Learned estimates of DFT results for possibly hypothetical materials (not simulated directly)

ML-r2SCAN predicts that Li9La7B10Ru7C24 (I4/mmm) has a R(550 nm) of 37.9 %.